All values below are estimates from a machine-learned model of what the named method would give, not calculations or measurements. Some random noise has been added.

The estimated HSE06 pairwise binding energy for the Mg_Ge substitutional defect as a nearest neighbour of an extra Au atom between lattice sites in SiGe, ordered as zinc blende (the real alloy is random) (remark: all defects neutral) is 3.0 eV.
Note that the estimated HSE06 pair dissociation energy (energy needed to split the neutral pair into isolated neutral defects) for the C_Si substitutional defect adjacent to one Cd atom in place of a host Si atom in SiGe, ordered as zinc blende (the real alloy is random) is 0.19 eV.
As for a vacancy whose nearest neighbours include one Mg and three N in silicon, the total binding energy (energy released on assembling the neutral cluster from isolated neutral defects) with estimated HSE06 comes out at about 8.99 eV.
The estimated HSE06 complex binding energy (sum of the two neutral formation energies minus that of the neutral pair) for a single Hf atom replacing Si with an interstitial Sc atom as its nearest neighbour in SiGe, ordered as zinc blende (the real alloy is random) is 1.7 eV.
Next is one As atom in place of a host Si atom and one Cu atom in place of a host Si atom on neighbouring sites in SiGe, ordered as zinc blende (the real alloy is random), where estimated HSE06 puts the binding energy (cost of moving the two defects far apart, all species neutral) at 1.22 eV.
The neutral binding energy (referenced to the two isolated neutral defects, positive if pairing is favoured) for an extra Zr atom between lattice sites in the first coordination shell of the Mn-on-Ge substitution in SiGe, ordered as zinc blende (the real alloy is random), according to estimated HSE06, is 2.7 eV.
When the complex formed when one C atom in an interstitial position joins the dopant-decorated vacancy Si2V in Ge is treated with estimated HSE06, the trapping energy (energy released when the neutral cluster binds one more neutral interstitial) is about 5.25 eV.
The estimated HSE06 functional places the interstitial detachment energy (cost of moving the added interstitial far from the cluster, all species neutral) for the Cu_i defect attached to the dopant-decorated vacancy B2V in Si at 3.0 eV.
What does estimated HSE06 give for the binding energy (neutral pair relative to its separate neutral parts, positive if bound) of SiGe (F-43m) containing the H-on-Ge substitution and the Al interstitial as nearest neighbours? 4.46 eV.
Within estimated HSE06, the pair dissociation energy (energy needed to split the neutral pair into isolated neutral defects) for the 1NN complex of the C interstitial with a single Pt interstitial in SiGe, ordered as zinc blende (the real alloy is random) comes to 0.9 eV.
Property: binding energy (cost of moving the two defects far apart, all species neutral); system: a single Pt interstitial as a nearest neighbour of substitutional Sb on the Si site in silicon; estimated HSE06 value: -0.1 eV.
Estimated HSE06 puts the binding energy of the added interstitial for germanium containing an interstitial Al atom attached to the vacancy-dopant cluster Te4V (remark: all defects neutral) at about 1.13 eV.
[estimated HSE06] The pair stabilization energy (energy saved by combining two neutral defects into a neutral complex) for SiGe, ordered as zinc blende (the real alloy is random) with substitutional Br on the Si site sitting right next to substitutional Sc on the Si site is about 1.04 eV.
Question: For Se substituting for Ge next to vanadium at an interstitial site in SiGe, what is the pair binding strength (energy by which the neutral pair lies below its separate neutral constituents) in estimated HSE06? Answer: 1.3 eV.
For the nearest-neighbour pair of Cu substituting for Ge and the Ni_Ge substitutional defect in Ge (Fd-3m), the pair binding energy (neutral charge states, negative if unbound) expected from estimated HSE06 is about 0.0 eV.
The estimated HSE06 number for the pair binding strength (energy by which the neutral pair lies below its separate neutral constituents) of Al at an interstitial site directly beside one Zn atom in place of a host Ge atom in Ge (Fd-3m) is about 1.8 eV.
